ML estimates for real and hypothetical materials (not calculations)

ML-r2SCAN + spin-orbit coupling gives Pt2SiO6 in C2/m a SOC-induced spin-splitting parameter α (conduction band) of 0.000 eV Å.